These calculated values have been blurred a little, so none is exact

With approximate HSE06, we obtain for the point defect B_Si in beta-silicon nitride in P6_3/m a transition level above valence band (0/-1) of 0.83 eV. Calculations on Mg on Zr's site next to N on O's site in monoclinic ZrO2 in P21/c with approximate HSE06 yield a transition level above valence band (+3/+2) of 0.87 eV.